# Predictions of a model fitted to DFT for possibly hypothetical materials

Calculations on YF3(111) (Pnma) grown on LaPb3(100) (Pm-3m) with ML-r²SCAN+rVV10 (remark: this method failed a lab check) yield a work of separation W_sep of 0.98 J/m^2. With ML-r2SCAN meta-GGA, we obtain for melt-quenched amorphous (SnO2)0.5(ZnO)0.34(HfO2)0.16 (remark: a learned potential made the glass) an ε_s of 15.5. With ML-r²SCAN+rVV10, we obtain for K4LiBe2AlAs4 (space group P-1) a heat of formation of -0.64 eV atom⁻¹. With ML-r2SCAN meta-GGA, we obtain for a neutral Al vacancy in ordered In0.75Al1.25O3 (space group Ia-3d, cubic) (Al-rich conditions) an E_form of 12.00 eV.